Estimated by a model fitted to DFT

surrogate r2SCAN+rVV10 gives Fm-3m PbTe(100) on P-3m1 SrMg2As2(0001) a work per unit area to separate the interface into two free surfaces of 0.5 J m⁻².
surrogate r2SCAN+rVV10 predicts that a film of tetragonal Hf₃Ge₂(100) on rhombohedral LiPb(101̄1) has a work per unit area to separate the interface into two free surfaces of 2.1 J m⁻².
surrogate r2SCAN+rVV10 predicts that a film of hexagonal Tc(101̄0) on monoclinic ScTaO₄(010) (remark: this method failed a lab check: work of separation) has a work per unit area to separate the interface into two free surfaces of 1.4 J m⁻².
surrogate r2SCAN+rVV10 predicts that Fd-3m Si(111) on F-43m LiZnN(110) has a work per unit area to separate the interface into two free surfaces of 2.2 J m⁻².
surrogate r2SCAN+rVV10 predicts that a film of cubic TaIr₃(110) on orthorhombic SrHfO₃(010) (remark: this method failed a lab check: work of separation) has a work per unit area to separate the interface into two free surfaces of 2.6 J m⁻².
surrogate r2SCAN+rVV10 predicts that a film of orthorhombic PtSi(100) on monoclinic InGa₃N₄(010) [wurtzite (11-20)] (remark: this method failed a lab check: work of separation) has a work per unit area to separate the interface into two free surfaces of 2.5 J m⁻².
surrogate r2SCAN+rVV10 predicts that a film of cubic Mo₃Ga(110) on cubic K₂SnCl₆(110) (remark: this method failed a lab check: work of separation) has a work per unit area to separate the interface into two free surfaces of 1.8 J m⁻².
surrogate r2SCAN+rVV10 predicts that Pm-3m ThRh3(111) on Fm-3m Pt(111) has a work per unit area to separate the interface into two free surfaces of 4 J m⁻².
surrogate r2SCAN+rVV10 gives Fd-3m C(100) on Fm-3m GeTe(110) a work per unit area to separate the interface into two free surfaces of 2.4 J m⁻².
surrogate r2SCAN+rVV10 predicts that a film of orthorhombic ScGe₂(010) on hexagonal Ta₄AlC₃(0001) has a work per unit area to separate the interface into two free surfaces of 4.4 J m⁻².
surrogate r2SCAN+rVV10 gives a film of hexagonal Ho(0001) on α-Cr₂O₃(0001) (remark: this method failed a lab check: work of separation) a work per unit area to separate the interface into two free surfaces of 3.4 J m⁻².
surrogate r2SCAN+rVV10 gives a film of cubic YZn(100) on rhombohedral Ga₂O₃(0001) (remark: this method failed a lab check: work of separation) a work per unit area to separate the interface into two free surfaces of 2.9 J m⁻².
surrogate r2SCAN+rVV10 gives a film of cubic LuMg(100) on chalcopyrite AgGaTe₂(101) (remark: this method failed a lab check: work of separation) a work per unit area to separate the interface into two free surfaces of 2.4 J m⁻².
surrogate r2SCAN+rVV10 gives a film of hexagonal NbN(101̄0) on L10 MnPt(110) a work per unit area to separate the interface into two free surfaces of 2.5 J m⁻².
surrogate r2SCAN+rVV10 gives a film of cubic Si(100) on orthorhombic RuGa₂(111) a work per unit area to separate the interface into two free surfaces of 2 J m⁻².
surrogate r2SCAN+rVV10 gives a film of cubic Rb₂TeCl₆(111) on InSe(0001) (P6̄m2) a work per unit area to separate the interface into two free surfaces of 0.2 J m⁻².